Machine-learning estimates, not calculations

With ML-r2SCAN+rVV10, we obtain for a rhombohedral AgScO₂ (01-12)/antiperovskite Na₃OCl (100) stack a work of separation per unit area of 1.01 J/m².

Calculations on a hexagonal NbSi₂ (0001)/CaCu5-type YCo₅ (0001) stack with ML-r2SCAN+rVV10 yield a work of separation per unit area of 5.27 J/m².

With ML-r2SCAN+rVV10, we obtain for I41/amd NbBO4(110) on P63/m PrBr3(11-20) a work of separation per unit area of 0.22 J/m².

With ML-r2SCAN+rVV10, we obtain for a cubic PtAl (100)/tetragonal ZnSiAs₂ (100) stack (remark: this method failed a lab check: work of separation) a work of separation per unit area of 1.46 J/m².